ML estimates for possibly hypothetical materials (not calculations)

We ran ML-r2SCAN+rVV10 on the KBr(100) [Fm-3m]/Sb2Se3(100) [Pnma] interface (remark: this method failed a lab check) and found that its work of separation is 0.17 J m-2.

We ran ML-r²SCAN on K2Li2PaS4 (space group C2/m) and found that its effective mass of electrons is 6.5 m_0.